We used a machine-learned model to estimate what the named method would give for every value below; these are not calculations or measurements. Some random noise has been added.

Entry for a complex of a substitutional Br impurity at the O site and the vanadium interstitial in IGZO (P2/m, an ordered alloy): ML-HSE06 E_bind for neutral pair from neutral constituents (energy released on pairing) = -0.87 eV.
In the case of N on O's site next to Sn on Zr's site in ZrSiO4 (I41/amd), the binding energy of the complex for neutral pair from neutral constituents (positive = bound) from ML-HSE06 is 0.4 eV.
Our ML-r²SCAN+rVV10 estimate of the relaxed separation energy per unit area for Sn(100)/V-terminated 211 MAX-type V<sub>2</sub>AlC(0001) with nitrogen at 5.2 atoms per nm² between film and substrate (remark: this method has passed no lab check, and failed one on pairs that react) is 1.83 J/m².
Going by ML-r2SCAN, the interfacial segregation energy for interstitial hydrogen placed at the Ni<sub>3</sub>Si-on-Ge(110) interface (remark: an idealized interface) should be -1.3 eV.
In this work, the complex binding energy (energy cost of separating the pair) for neutral defects for N on O's site next to Ta on La's site in hexagonal La2O3 (P-3m1) at the ML-HSE06 level is 4.4 eV.
For an interface holding 1/3 ML of fluorine between Zr(0001) and FeB-type TiSi(110) (remark: not checked against measurements), the relaxed work of adhesion at the ML-r2SCAN level of theory is about 2.3 J/m².
The short answer is that the ML-HSE06 E_bind for neutral pair from neutral constituents (energy cost of separating the pair) for a defect pair of F at an interstitial site and Au at an interstitial site in zinc-blende Si0.5Ge0.5 (long-range-ordered alloy) is 1.1 eV.
Note that the ML-r2SCAN work of separation (relaxed, with the impurity staying on whichever surface gives the lower energy) for Sb(0001) deposited over oxygen at a dose of 4.2e14 cm^-2 on TiO<sub>2</sub>(110) (rutile type) (remark: not checked against measurements) is 0.7 J/m².
